Estimates, from a fitted model

Columns: ML-estimated lattice constant a [nm]; ML-estimated indentation hardness [GPa]
Ca(AlF4)2 (space group P4_2/m, #84) | 0.67 3.9
Cd0.25SHg0.75 (space group P3_221, #154) | 0.453 1.1
Ca2ZnMoO6 (space group I4/m, #87) | 0.567 7.6
Eu2RhIn8 (space group P4/mmm, #123) | 0.471 1.8
Sr3Yb2H2O5 (space group I4/mmm) | 0.395 5.5
Ta6Fe6.93Ni0.07 (space group R-3m, #166) | 0.496 17
DyAgTe2 (space group P-42_1m, #113) | 0.73 1.4
Nd2SSi2 (space group P4/mbm, #127) | 0.593 6.0
BaRu0.66Fe0.34O3 (space group P6_3/mmc, #194) | 0.564 8.0
CaIn3AgN4 (space group I4_1/a, #88) | 0.74 6.7
Ba3NdAlS6 (space group R-3c, #167) | 1.21 3.0
SrZnPd (space group P-62m, #189) | 0.65 2.8
KCaF3 (space group Pm-3m) | 0.443 0.9
Hf0.5Sc0.5 (space group P6_3/mmc, #194) | 0.316 1.5
Cs2KRhF6 (space group Fm-3m, #225) | 0.93 2.1
CaCrSb (space group P6_3/mmc, #194) | 0.428 2.9
Na1.29Ga0.014Fe0.98Si0.71 (space group P4/nmm, #129) | 0.466 3.2
NdAgBi2 (space group P4/nmm, #129) | 0.440 1.3
ZnSnGaN3 (space group P6_3mc, #186) | 0.360 11
ErSbO4 (space group Fm-3m, #225) | 0.69 7.3
Lu3GaN (space group Pm-3m, #221) | 0.453 10
Dy3AlFeSe7 (space group P6_3, #173) | 1.01 3.6
Sr2FeCu2(SO)2 (space group I4/mmm, #139) | 0.393 3.7
RbTm(SeO4)2 (space group I41/a) | 0.588 2.6
Sm2Ru14Ni3 (space group R-3m) | 0.522 5.9
MoTe (space group Fm-3m, #225) | 0.555 2.8
Sc2Mn5Si (space group I4/mcm, #140) | 0.76 9
K2GeTeO6 (space group R3) | 0.555 2.6
CuCo2Te3.29Se0.71 (space group Fd-3m, #227) | 0.96 3.4
iron monohydride (space group P4/mmm, #123) | 0.275 5.9
Li0.03Ag0.97AlSe2 (space group I-42d, #122) | 0.597 1.9
Rb4BiSbCl12 (space group I4_1/amd, #141) | 1.03 0.67